Machine-learning estimates, not calculations

Formula  Method  Remark  Result
BaO-terminated BaTiO3(001) covered by K(110)  ML-r²SCAN+rVV10  this method failed a lab check: a work of adhesion's change between two substrates  interface separation energy 0.22 J m⁻²
Pt(111) on top of AlB2(0001)  ML-r²SCAN+rVV10  -  work of separation per unit area 5.58 J m⁻²